Calculated results with some random noise added

ferroelectric orthorhombic hafnium(IV) oxide, Al–Al complex (Al_Hf–Al_Hf) | approximate HSE06 | complex binding energy (isolated defects minus complex) for (Al_Hf–Al_Hf)²⁻ from Al_Hf⁻ + Al_Hf⁻ -0.02 eV